# Estimates from a network trained on simulations for materials that may not exist

calcium technetium oxide (Ca2Tc7O16) (R-3) / ML-PBE0 / static relative permittivity: 17